Estimated by a model fitted to DFT

## NiAl(110)/CeO<sub>2</sub>(110) stack
ML-r2SCAN+rVV10 results
remark: this method failed a lab check: work of separation
separation work: 1.3 J m-2

## Ir(100)/Nb<sub>3</sub>Te(110) stack
ML-r2SCAN+rVV10 results
separation work: 6.2 J m-2

## Ho(10-10)/ZrN(100) stack
ML-r2SCAN+rVV10 results
separation work: 2.3 J m-2

## CuAl<sub>2</sub>(110)/HfRu(110) stack
ML-r2SCAN+rVV10 results
separation work: 3.4 J m-2

## Ag<sub>3</sub>Sn(021)/TaO<sub>2</sub>(101) stack
ML-r2SCAN+rVV10 results
separation work: 1.5 J m-2

## Ca(001) on top of RhSi(110) (FeSi structure)
ML-r2SCAN+rVV10 results
remark: this method has passed no lab check, and failed one on pairs that react
ideal work of separation (W<sub>sep</sub>): 2.3 J m-2

## I4/mmm TiGa3(001) on P42/mnm IrO2(100)
ML-r2SCAN+rVV10 results
separation work: 4.6 J m-2

## Cr<sub>5</sub>B<sub>3</sub>(101)/Nb<sub>3</sub>S<sub>4</sub>(10-10) stack
ML-r2SCAN+rVV10 results
separation work: 2.7 J m-2

## TaGe<sub>2</sub>(0001)/BaAg<sub>5</sub>(0001) stack
ML-r2SCAN+rVV10 results
separation work: 2 J m-2

## SiTe<sub>2</sub>(10-10)/WSi<sub>2</sub>(110) stack
ML-r2SCAN+rVV10 results
separation work: 1.7 J m-2

## P63/mcm Nb5N6(0001) on Pm-3m YAg(110)
ML-r2SCAN+rVV10 results
separation work: 2.1 J m-2

## SrHg(100)/LiF(100) stack
ML-r2SCAN+rVV10 results
remark: this method failed a lab check: work of separation
separation work: 0.5 J m-2

## Li<sub>2</sub>PdO<sub>2</sub>(011)/ZnTiO<sub>3</sub>(10-14) stack
ML-r2SCAN+rVV10 results
separation work: 0.8 J m-2

## PdSi(011)/Rh(100) stack
ML-r2SCAN+rVV10 results
separation work: 4.4 J m-2

## Cr<sub>3</sub>C<sub>2</sub>(100)/Ti<sub>3</sub>AlN(110) stack
ML-r2SCAN+rVV10 results
separation work: 5 J m-2

## TbMg(100)/MnAs(10-10) stack
ML-r2SCAN+rVV10 results
separation work: 2.6 J m-2

## tetragonal PbTiO<sub>3</sub>(100)/TiCoSb(110) stack
ML-r2SCAN+rVV10 results
separation work: 1.7 J m-2

## AlTi<sub>4</sub>N<sub>3</sub>(0001)/BiGaO<sub>3</sub>(100) stack
ML-r2SCAN+rVV10 results
remark: this method failed a lab check: work of separation
separation work: 4.2 J m-2

## CuInS<sub>2</sub>(101)/FeAs<sub>2</sub>(001) stack
ML-r2SCAN+rVV10 results
separation work: 1.4 J m-2

## ZrRu(100)/K<sub>3</sub>AuO(100) stack
ML-r2SCAN+rVV10 results
remark: this method failed a lab check: work of separation
separation work: 1.1 J m-2

## TmAu(110)/MoO<sub>3</sub>(100) stack
ML-r2SCAN+rVV10 results
remark: this method failed a lab check: work of separation
separation work: 2.7 J m-2

## Nb(110)/Yb<sub>3</sub>Si<sub>5</sub>(10-11) stack
ML-r2SCAN+rVV10 results
separation work: 3.1 J m-2

## SrNb<sub>4</sub>O<sub>6</sub>(001)/Pt(111) stack
ML-r2SCAN+rVV10 results
separation work: 2.3 J m-2

## ThCl<sub>4</sub>(101)/PbF<sub>2</sub>(110) stack
ML-r2SCAN+rVV10 results
separation work: 0.6 J m-2

## La(111) on top of ThO<sub>2</sub>(111) (fluorite structure)
ML-r2SCAN+rVV10 results
remark: this method failed a lab check: a work of adhesion's change between two substrates
ideal work of separation (W<sub>sep</sub>): 1.1 J m-2

## Cu<sub>3</sub>Au(111) on top of Pd<sub>2</sub>Si(11−21) (Fe2P structure)
ML-r2SCAN+rVV10 results
remark: this method has passed no lab check, and failed one on pairs that react
ideal work of separation (W<sub>sep</sub>): 2.8 J m-2

## P-3m1 Sc2C(0001) on Immm CsO(010)
ML-r2SCAN+rVV10 results
remark: this method failed a lab check: work of separation
separation work: 3.9 J m-2

## Cu(111)/BaAgSb(0001) stack
ML-r2SCAN+rVV10 results
remark: this method failed a lab check: work of separation
separation work: 0.8 J m-2

## WC(11-20)/CoGa(110) stack
ML-r2SCAN+rVV10 results
separation work: 3.9 J m-2

## P63/mmc Tc(0001) on Fm-3m Rb2O(110)
ML-r2SCAN+rVV10 results
remark: this method failed a lab check: work of separation
separation work: 1.3 J m-2

## KI(110)/CaZn<sub>2</sub>P<sub>2</sub>(0001) stack
ML-r2SCAN+rVV10 results
separation work: 0.3 J m-2

## Nb<sub>2</sub>Se(001)/cubic ZrO<sub>2</sub>(111) stack
ML-r2SCAN+rVV10 results
remark: this method failed a lab check: work of separation
separation work: 0.9 J m-2